Calculated results with some random noise added

| formula | space group | case | theory | remark | result |
|---|---|---|---|---|---|
| wurtzite zinc oxide | P63mc, #186 | missing oxygen atom paired with an interstitial hydrogen atom | approximate HSE06 | the atom fills the vacancy | pair binding energy (positive if bound) for neutral pair from neutral constituents 1.1 eV |
| B1 magnesium oxide | - | aluminum substituting for magnesium paired with a missing magnesium atom | approximate HSE06 | - | pair binding energy (positive if bound) for Al_Mg^+ + V_Mg^+ → (Al_Mg–V_Mg)^2+ -0.42 eV |